Q: What does ML-r2SCAN+rVV10 give for a dilute Si impurity in arsenic (R3̄m)?
A: The solution energy relative to the elemental solute is 0.36 eV.

Task: estimate the ML-r2SCAN+U+rVV10 result for the (112) surface of ZnAu₂O₄ (I4₁/amd).
Answer: ionization potential 6.71 eV

Q: What does ML-r2SCAN+rVV10 give for AgAlSe₂(103) (I4̄2d) on top of CdCl₂(0001) (R3̄m) (remark: this method failed a lab check)?
A: The separation work is 0.14 J/m2.

Q: What does ML-r2SCAN+rVV10 give for tricalcium diantimonide (R3̄c)?
A: The electron effective mass m* is 0.95 m_0.

Q: What does ML-HSE06 give for AgLi₂₃Sb₈O₃₂ (Cm)?
A: The estimated band gap is 3.14 eV.

Task: estimate the ML-r2SCAN+rVV10 result for MgZn₂Te₂S (Cmc2₁).
Answer: bulk elastic modulus 54 GPa

Task: estimate the ML model of a dielectric-dependent hybrid+SOC result for the interface of PbHf₀.₂₅Ti₀.₇₅O₃ with PbTiO₃ (substrate: SrTiO₃(001)) (remark: this method failed a lab check).
Answer: conduction band offset of PbTiO₃ with respect to PbHf₀.₂₅Ti₀.₇₅O₃ 0.03 eV

Task: estimate the ML-r²SCAN result for the (20-21) surface of CrTa3N4 (P-6m2).
Answer: workfunction 4.27 eV

Q: What does ML-r2SCAN+rVV10 give for the VN(100)/monolayer MoSSe (S side down) junction?
A: The Wad (unrelaxed) is 0.72 J/m2.

Q: What does ML-r2SCAN+rVV10 give for Sn(100) on GeO2(110) (rutile structure) (remark: this method failed a lab check)?
A: The ideal work of separation (W_sep) is 0.95 J/m2.

Task: estimate the ML-r2SCAN+rVV10 result for bilayer Ta2S (remark: this method failed a lab check).
Answer: interfacial work of separation 0.622 J/m2

Q: What does ML-r²SCAN give for the (010) surface of RbGe₃P₃ (Pmc2₁)?
A: The surface energy per unit area is 0.31 J/m2.

Task: estimate the ML-r²SCAN result for amorphous (Al₂O₃)₀.₃₁₈(La₂O₃)₀.₁₉₇(SiO₂)₀.₂₇₃(BaO)₀.₂₁₂ (remark: a learned potential made the glass).
Answer: static relative permittivity 12.4

Q: What does ML-HSE06 give for Cl on Te's site in Ba2OTe (P4/nmm) (remark: further charges may be stable)?
A: The trap level Et − Ev (0/+1) is 2.60 eV.

Task: estimate the ML-r2SCAN+rVV10 result for amorphous C84P16 at 3.020 g/cm³ (remark: a learned potential made the glass).
Answer: Young's modulus (Y) 523 GPa

Task: estimate the ML-r2SCAN+rVV10 result for CdSi3B4S4I6Cl2 (P-1).
Answer: electron effective mass m* 1.60 m_0

Task: estimate the ML-LDA result for the (101) surface of Zr4RhIr (I422).
Answer: workfunction 3.84 eV

Q: What does an ML model of a learned potential give for amorphous (TiO₂)₀.₆₄₉(SiO₂)₀.₂₇(Y₂O₃)₀.₀₈₁?
A: The ρ_mass is 3.92 g/cc.

Task: estimate the ML-DD-r2SCANH result for δ-aluminum oxide hydroxide (Pmn2₁).
Answer: estimated band gap 9.98 eV

Task: estimate the ML-r2SCAN and r2SCAN+rVV10 result for (H₃S)₂ZrF₆ (P2₁).
Answer: total (electronic + ionic) dielectric constant 5.61

Q: What does ML-r²SCAN give for CuSe₃O₉ (Cc)?
A: The electron effective mass m* is 16.4 m_0.

Q: What does ML-r²SCAN give for Sr₂BiNb₄O₈Te (P2₁/m)?
A: The ΔHf is -2.55 eV per atom.

Q: What does ML-r²SCAN give for V₂MnCoIr₂Al₂ (P4̄m2)?
A: The ωp is 2.73 eV.

Q: What does ML-r2SCAN+rVV10 give for the (001) surface of K₂Sm₃TlW₆O₂₄ (P1̄) (from the bulk band edges) (remark: 4f levels left out)?
A: The ionization potential is 6.28 eV.